Calculated results with some random noise added

Task: estimate the approximate HSE06 result for C on O's site next to F on O's site in monoclinic HfO2.
Answer: +4/+2 ionization level above the VBM 2.95 eV